formula & space group & method & peak electromechanical coupling k² of the shear thickness mode [%] \\
\hline
SrMo₂Si₄O₁₂ & C2 & ML-r2SCAN+U and HSE06 & 1.4 \\
C₁₈H₁₇ClFNOS & P2₁ & ML-r²SCAN & 1.5 \\